Task: estimate the ML-r²SCAN+rVV10 with HSE06 band edges result for a missing Pb atom in monoclinic PbTe (C2/m) (remark: further charges may be stable).
Answer: (−1/0) charge transition level above the VBM 0.1 eV

Q: What does ML-DD-RSH-CAM give for Br replacing Se in monoclinic Sc$_2$Se$_3$ (C2/m) (remark: further charges may be stable)?
A: The (−1/0) charge transition level above the VBM is 2.0 eV.

Q: What does ML-r²SCAN with HSE06 band edges give for a missing C atom in rhombohedral LiBC (R3m) (remark: further charges may be stable)?
A: The (−1/0) charge transition level above the VBM is 1.4 eV.

Q: What does ML-r²SCAN with HSE06 band edges give for Be replacing B in hexagonal MgAlBO$_3$F$_2$ (P$\bar{6}$2c) (remark: further charges may be stable)?
A: The (−1/0) charge transition level above the VBM is 2.3 eV.

Task: estimate the ML-HSE result for N replacing S in trigonal MgB$_2$S$_4$ (P3) (remark: further charges may be stable).
Answer: (−1/0) charge transition level above the VBM 0.6 eV

Q: What does ML-r²SCAN+rVV10 with HSE06 band edges give for As on a lattice site in trigonal Se (P3$_1$21) (remark: further charges may be stable)?
A: The (−1/0) charge transition level above the VBM is 0.5 eV.

Task: estimate the ML-r²SCAN with HSE06 band edges result for Ag replacing Si in monoclinic SiS$_2$ (P2$_1$/c) (remark: further charges may be stable).
Answer: (−1/0) charge transition level above the VBM 1.6 eV

Task: estimate the ML-r²SCAN with HSE06 band edges result for a missing As atom in monoclinic Ca$_2$Ge$_2$As$_3$P (C2) (remark: further charges may be stable).
Answer: (−1/0) charge transition level above the VBM 0.5 eV

Q: What does ML-r²SCAN with HSE06 band edges give for O on P's site in IrPTe (Pbca) (remark: further charges may be stable)?
A: The (−1/0) charge transition level above the VBM is 1.2 eV.

Q: What does ML-r²SCAN+rVV10 with HSE06 band edges give for S on Sn's site in SnS2 (Fdd2) (remark: further charges may be stable)?
A: The (−1/0) charge transition level above the VBM is 2.1 eV.

Q: What does ML-DD-RSH-CAM give for Tl replacing Al in cubic AlGa$_7$Sb$_8$ (F$\bar{4}$3m) (remark: further charges may be stable)?
A: The (−1/0) charge transition level above the VBM is 0.9 eV.

Task: estimate the ML-r²SCAN with HSE06 band edges result for Li replacing Zn in wurtzite-derived WZn$_3$N$_4$ (remark: further charges may be stable).
Answer: (−1/0) charge transition level above the VBM 0.2 eV

Q: What does ML-HSE give for N replacing S in tetragonal SrS$_3$ (P$\bar{4}$2$_1$m) (remark: further charges may be stable)?
A: The (−1/0) charge transition level above the VBM is 1.7 eV.

Q: What does ML-HSE give for N replacing O in rhombohedral ZrBaO$_3$ (R$\bar{3}$c) (remark: further charges may be stable)?
A: The (−1/0) charge transition level above the VBM is 1.9 eV.

Task: estimate the ML-HSE result for a missing C atom in tetragonal AgKC$_2$ (P4/mmm) (remark: further charges may be stable).
Answer: (−1/0) charge transition level above the VBM 2.6 eV

Task: estimate the ML-HSE result for P vacancy in Hf3P4Cl2O18 (Fdd2) (remark: further charges may be stable).
Answer: (−1/0) charge transition level above the VBM 2.4 eV

Q: What does ML-HSE give for I on As's site in TeAs5 (C2) (remark: further charges may be stable)?
A: The (−1/0) charge transition level above the VBM is 1.0 eV.

Task: estimate the ML-DD-RSH-CAM result for a missing O atom in rhombohedral CaSiO$_3$ (R$\bar{3}$) (remark: further charges may be stable).
Answer: (−1/0) charge transition level above the VBM 8.0 eV

Q: What does ML-r²SCAN with HSE06 band edges give for Sr on N's site in RbC4N5 (P21/c) (remark: further charges may be stable)?
A: The (−1/0) charge transition level above the VBM is 4.0 eV.

Task: estimate the ML-r²SCAN with HSE06 band edges result for C replacing P in monoclinic YP$_5$ (P2$_1$/m) (remark: further charges may be stable).
Answer: (−1/0) charge transition level above the VBM 0.2 eV

Task: estimate the ML-r²SCAN with HSE06 band edges result for Al replacing Si in cubic GeSi (F$\bar{4}$3m) (remark: further charges may be stable).
Answer: (−1/0) charge transition level above the VBM 0.0 eV

Task: estimate the ML-r²SCAN+rVV10 with HSE06 band edges result for Co on In's site in BiInS3 (P21/m) (remark: further charges may be stable).
Answer: (−1/0) charge transition level above the VBM 1.0 eV

Q: What does ML-r²SCAN+rVV10 with HSE06 band edges give for Mg replacing Ga in monoclinic GaSr$_2$SiP (P2$_1$/m) (remark: further charges may be stable)?
A: The (−1/0) charge transition level above the VBM is 0.0 eV.

Q: What does ML-r²SCAN with HSE06 band edges give for Si on N's site in Tb3ONSe2 (C2/m) (remark: further charges may be stable; 4f levels left out)?
A: The (−1/0) charge transition level above the VBM is 1.9 eV.